Estimated by a model fitted to DFT

We ran estimated r²SCAN+rVV10 on Fm-3m LuS(100) on Cmcm BaPdS2(010) (remark: this method failed a lab check: work of separation) and found that its separation work is 1.1 J m⁻². When a film of α-W (110) on VIr₃ (110) is calculated with estimated r²SCAN+rVV10, the separation work is 5.8 J m⁻². When a film of SrBiO₃ (011) on SiC (111)A [F4̄3m] is calculated with estimated r²SCAN+rVV10, the separation work is 4.3 J m⁻². When a film of PrMg (100) on SrBr₂ (001) is calculated with estimated r²SCAN+rVV10 (remark: this method failed a lab check: work of separation), the separation work is 0.7 J m⁻². We ran estimated r²SCAN+rVV10 on a film of LaCuO₃ (011̄2) on PtSb (101̄0) and found that its separation work is 2 J m⁻². We ran estimated r²SCAN+rVV10 on a film of Hf₂Si (211) on CuGaO₂ (011̄2) (remark: this method failed a lab check: work of separation) and found that its separation work is 2.1 J m⁻². When a film of LaS (100) on Ba₅Nb₄O₁₅ (0001) is calculated with estimated r²SCAN+rVV10 (remark: this method failed a lab check: work of separation), the separation work is 1 J m⁻². When a film of InAs (111)A on AlF₃ (0001) is calculated with estimated r²SCAN+rVV10, the separation work is 0.6 J m⁻². When Pd (001) on top of ZrSi (210) (FeB type) is calculated with estimated r²SCAN+rVV10 (remark: this method has passed no lab check, and failed one on pairs that react), the ideal work of separation (W_sep) is 4.4 J m⁻². When a film of Au (111) on Rh (111) is calculated with estimated r²SCAN+rVV10, the separation work is 3.1 J m⁻². We ran estimated r²SCAN+rVV10 on a film of LaBi (100) on Ti₅Se₄ (100) and found that its separation work is 0.7 J m⁻². We ran estimated r²SCAN+rVV10 on a film of hexagonal Co (0001) on hexagonal CdS (112̄0) (remark: this method failed a lab check: work of separation) and found that its separation work is 1.6 J m⁻². When a film of CrB₄ (100) on CuInSe₂ (103) is calculated with estimated r²SCAN+rVV10 (remark: this method failed a lab check: work of separation), the separation work is 2.8 J m⁻². When a film of Ta₂C (011̄1) on Be (101̄1) is calculated with estimated r²SCAN+rVV10, the separation work is 3.6 J m⁻². We ran estimated r²SCAN+rVV10 on a film of MnPt (101) on OsAs₂ (010) (remark: this method failed a lab check: work of separation) and found that its separation work is 2.4 J m⁻². When a film of ZrRu (100) on VB (010) is calculated with estimated r²SCAN+rVV10, the separation work is 5.4 J m⁻². When a film of HfW₂ (100) on HgI₂ (001) is calculated with estimated r²SCAN+rVV10 (remark: this method failed a lab check: work of separation), the separation work is 2.2 J m⁻². When a film of Ca₄Sb₂O (001) on BaZrO₃ (100) is calculated with estimated r²SCAN+rVV10, the separation work is 0.9 J m⁻². We ran estimated r²SCAN+rVV10 on a film of 4H SiC (0001)B on K₃Bi (0001) and found that its separation work is 1.8 J m⁻². We ran estimated r²SCAN+rVV10 on a film of AlB₂ (0001) on Ba₃MgNb₂O₉ (0001) (remark: this method failed a lab check: work of separation) and found that its separation work is 1.5 J m⁻². When a film of Ta₂Te₃ (201̄) on Zr₃GeO₈ (101) is calculated with estimated r²SCAN+rVV10 (remark: this method failed a lab check: work of separation), the separation work is 0.4 J m⁻². When a film of Pt (111) on Bi₂O₂Te (112) is calculated with estimated r²SCAN+rVV10 (remark: this method failed a lab check: work of separation), the separation work is 1.7 J m⁻². When a film of TaB₂ (0001) on cubic LaAlO₃ (110) is calculated with estimated r²SCAN+rVV10 (remark: this method failed a lab check: work of separation), the separation work is 2.2 J m⁻². We ran estimated r²SCAN+rVV10 on a film of Cu₂HgSiSe₄ (110) on CaO (100) and found that its separation work is 0.4 J m⁻².